Machine-learning estimates, not calculations

cubic TaRuSb(110) deposited on tetragonal ZnSnSb2(100) / ML-predicted r2SCAN+rVV10 / interfacial work of separation: 1.83 J m-2